Estimated by a model fitted to DFT

compound  theory  remark  ideal work of separation [J/m²]
PbF4 (001) (I4/mmm) grown on LaSeF (10-10) (P6_3/mmc)  surrogate r2SCAN+rVV10  -  1.32
ZrRu (100) (Pm-3m) grown on Pd3S (111) (Cmcm)  surrogate r2SCAN+rVV10  -  4.75
Zr (10-10) (P6_3/mmc) grown on Ir3Si (101) (I4/mcm)  surrogate r2SCAN+rVV10  -  5.48
Fd-3m NdPt2(110) on Im-3m W(110)  surrogate r2SCAN+rVV10  -  4.15
Ir (110) (Fm-3m) grown on Na2HgO2 (110) (I4/mmm)  surrogate r2SCAN+rVV10  this method failed a lab check: work of separation  2.1
TaSb2 (20-1) (C2/m) grown on FePt (001) (P4/mmm)  surrogate r2SCAN+rVV10  -  2.95
Cr (110) on top of VN (001)  surrogate r2SCAN+rVV10  this method has passed no lab check, and failed one on pairs that react  3.18
Be (10-10) (P6_3/mmc) grown on LaBi (100) (Fm-3m)  surrogate r2SCAN+rVV10  -  1.41